Estimates from a network trained on simulations for materials that may not exist.

When a (211) slab of Ru3Sn4Sb3 (space group Im-3m) is calculated with ML-r2SCAN, the work function Φ is 4.46 eV.
We ran ML-r2SCAN on the (110) surface of TiF2Fe (space group Fm-3m) and found that its work function Φ is 3.58 eV.
We ran ML-r2SCAN on the (311) surface of CaLaPdZn (space group F-43m) and found that its work function Φ is 2.81 eV.
When the (101) surface of MgAu3In4 (space group P4/mmm) is calculated with ML-PBEsol, the work function Φ is 4.12 eV.
When a (10-12) slab of CaInGa (space group P-6m2) is calculated with ML-r2SCAN, the work function Φ is 3.54 eV.
When a (131) slab of Sb3O4Pa (space group C2/m) is calculated with ML-PBEsol, the work function Φ is 3.95 eV.
When a (001) slab of CaNbRh (space group P4/nmm) is calculated with ML-r2SCAN, the work function Φ is 2.52 eV.
When a (10-16) slab of Ce4AsTe3 (space group P6_3/mmc) is calculated with ML-r2SCAN+rVV10, the work function Φ is 3.06 eV.